AgLuTe2(0001) [R-3m] / ML-r2SCAN+rVV10 / ionization potential: 4.57 eV
ZnSe(110) on top of Gd2Ti2O7(110) / ML-r2SCAN+rVV10 (remark: this method failed a lab check) / work of separation: 0.52 J/m²
P63/mmc Ta2AlC(0001) on R-3c CaCO3(10-14) / ML-r2SCAN+rVV10 (remark: this method failed a lab check) / work of separation: 1.24 J/m²
silicon bismuth barium oxide glass (Bi/(Si+Bi+Ba) = 0.28, Ba/(Si+Bi+Ba) = 0.06) / ML-r2SCAN+rVV10 (remark: a learned potential made the glass) / formation energy: -2.61 eV/atom
K2PtCl4 [P4/mmm] / ML-r²SCAN / electronic permittivity by r2SCAN: 2.73
niobium zirconium lead hafnium oxide glass (Zr/(Nb+Zr+Pb+Hf) = 0.24, Pb/(Nb+Zr+Pb+Hf) = 0.21, Hf/(Nb+Zr+Pb+Hf) = 0.21) / ML-r2SCAN+rVV10 (remark: a learned potential made the glass) / Young's modulus: 82 GPa
NaInTe2 [I4/mcm], H interstitial defect (H(i)) / an ML model of the study of a defect (r2SCAN+rVV10, against HSE06's band edges) (remark: further charges may be stable) / defect's formation energy in mid-gap, under the growth that favours it: 1.53 eV
V8C2N [C2/m] / ML-r²SCAN / plasma frequency: 3.09 eV
SrNdMnN4 [P2_1/m] / ML-r²SCAN / electronic permittivity: 6.32
Mg7Zr3Cu56Ag2(001) [P4/mmm] / ML-r²SCAN / surface energy: 1.09 J/m²
Ca3La5Te8 [R-3m] / ML-r2SCAN+rVV10 / predicted band gap: 0.00 eV
LiYNpS4 [Imma] / ML-r²SCAN / static permittivity: 12.3
Ge3HfO8 [I-42m] / ML-r²SCAN / bulk modulus: 210 GPa
monolayer ZrNCl on PdTe2 / ML-r2SCAN+rVV10 / unrelaxed work of separation: 0.20 J/m²
C10H8Cl2MnN2 [Pban] / ML-r2SCAN+rVV10 / mean electron mass: 5.4 electron masses
Sc2RuSi2 [C2/m] / ML-GGA-PBEsol / bulk modulus: 132 GPa